Formula; Space group; Case; Functional; Remark; Result
Fe14ZnBeSc2; R3, No. 146; -; ML-r2SCAN meta-GGA; -; plasma energy 3.0 eV
Al2ZnO2Se2; P1, No. 1; -; ML-r²SCAN+rVV10; without LO-TO splitting; highest phonon wavenumber at q = 0 (without LO–TO splitting) 741 1/cm
amorphous 40SiO2–20ZrO2–20ZnO–20GeO2 (mol%); -; -; ML-r²SCAN with HSE06's shift; "a learned potential made the glass; this method failed a lab check"; estimated optical band gap (Tauc) 5.4 eV
β-AlIn0.5Ga0.5O3/β-Al1.5Ga0.5O3 interface, strained to β-Ga2O3 (010); -; -; an ML model of a dielectric-dependent hybrid with spin–orbit coupling; this method failed a lab check; conduction band offset (β-Al1.5Ga0.5O3 relative to β-AlIn0.5Ga0.5O3) 1.4 eV
K3NaCu2Ag2HgI18; P212121; -; ML-r²SCAN+rVV10; -; CBM effective mass 1.3 m0
Ta3Mg5O12; P1, No. 1; -; ML-r2SCAN meta-GGA; -; estimated bandgap 0.9 eV
NpLiKF6; P-31c, No. 163; point defect V_Np; ML-r²SCAN with HSE06 band edges; further charges may be stable; (-1/0) defect level above the top of the valence band 2.2 eV
CaPaAgF9; I-4m2; -; ML-r2SCAN meta-GGA; -; ε(0) 9
Al3RhMgGe; I4/mmm, No. 139; -; ML-r2SCAN meta-GGA; -; shear modulus of elasticity 40 GPa
Ni27Fe4Al2Mg3; R-3m, No. 166; -; ML-r2SCAN meta-GGA; -; shear modulus of elasticity 94 GPa
Bi2Y2C3; P321, No. 150; -; ML-r2SCAN meta-GGA; -; orientation-averaged linear expansion coefficient α(300 K) 10 10⁻⁶/K
WCu2MgBa3O9; P-1, No. 2; point defect W_i; ML-HSE06 hybrid DFT; further charges may be stable; (0/+1) defect level above the top of the valence band 2.9 eV
GaInP2; I-42d, No. 122; point defect Fe_In; ML-r²SCAN with HSE06 band edges; further charges may be stable; (-1/0) defect level above the top of the valence band 0.9 eV
KSC2; Pnma, No. 62; -; ML-r²SCAN+rVV10; -; compression modulus 24 GPa
InAs0.0625P0.9375/In0.3125Ga0.6875As0.3125Sb0.6875 interface, strained to GaSb (001); -; -; ML-HSE06 with spin–orbit coupling; this method failed a lab check; valence band offset (InAs0.0625P0.9375 relative to In0.3125Ga0.6875As0.3125Sb0.6875) -0.7 eV
K2GeSbO4I; P21, No. 4; -; ML-r²SCAN+rVV10; -; enthalpy of formation -1.8 eV atom⁻¹
Hf (hafnium); P63/mmc, No. 194; dilute-limit Mn incorporation; ML-r2SCAN meta-GGA; -; ΔH_sol (elemental solute reference) 0.4 eV
Rh2AgTe6; C2/m, No. 12; -; ML-r2SCAN meta-GGA; -; compression modulus 61 GPa
AlSiAs; P3m1, No. 156; -; ML-r²SCAN+rVV10; without LO-TO splitting; highest phonon wavenumber at q = 0 (without LO–TO splitting) 452 1/cm
Am6ScO12; R-3, No. 148; -; ML-r2SCAN meta-GGA; -; plasma energy 0.9 eV
Pt3Ta2Mg2; Cm, No. 8; -; ML-r²SCAN, quasi-harmonic to first order; -; average linear CTE at 300 K (r2SCAN) 9 10⁻⁶/K
amorphous In51Si49 oxide; -; -; ML-r2SCAN meta-GGA; a learned potential made the glass; low-frequency dielectric constant 9
Cs2TlCrCl6; Fm-3m; -; ML-r²SCAN+U; -; enthalpy of formation -1.8 eV atom⁻¹
Ga2CuAgO4; P-6m2, No. 187; point defect Si_Ga, in the growth regime where the defect forms most readily; ML-r²SCAN with HSE06 band edges; further charges may be stable; formation energy with the Fermi level at midgap 1.3 eV
rhombohedral Bi(0001)/anti-ThCr2Si2-type Gd2BiO2(101) stack; -; -; ML-r²SCAN+rVV10; this method failed a lab check; work per unit area to separate the interface into two free surfaces 0.6 J/m^2
hexagonal Ru(0001)/rhombohedral LaCuO2(01-12) interface; -; -; ML-r²SCAN+rVV10 with HSE06 band edges; this method failed a lab check; Schottky barrier to the conduction band 1.7 eV
S solute in W at 600 K; -; -; ML-r2SCAN meta-GGA; -; free energy of grain boundary segregation -2.9 eV
NiTi2(211) surface; Cmce, No. 64; -; ML-BEEF-vdW, on RPBE's structures; -; N adsorption energy (BEEF-vdW) -3.0 eV
NaZn(CO3)(OH); Pmn21, No. 31; (Na_Zn + Zn_Na) defect complex, charge: 0; ML-r2SCAN meta-GGA; -; total energy change on exchanging the positions of two nearby atoms 1.2 eV
Pb/diamond(111) contact; -; -; ML-r2SCAN meta-GGA; -; areal energy density of the interface 3.9 J/m^2
Sb (antimony); R-3m, No. 166; dilute-limit Ru incorporation; ML-r²SCAN+rVV10; -; ΔH_sol (elemental solute reference) 1.3 eV
RbAs2Se3; Pnma, No. 62; point defect F_Se; ML-r²SCAN+rVV10 with HSE06 band edges; further charges may be stable; (0/+1) defect level above the top of the valence band 1.3 eV